Machine-learning estimates, not calculations

| Formula | Method | Interfacial work of separation [J m⁻²] |
|---|---|---|
| tetragonal Mo₂N(100) on W(111) (Im-3m) | estimated r2SCAN+rVV10 | 4.28 |